Rough figures, taken from calculations and perturbed at random

When diffusion of O-site F via O vacancies in GeO2 [P42/mnm, #136] (rutile, charge state +1) is calculated with approximate r2SCAN, the migration barrier (in all three dimensions) is 3.42 eV.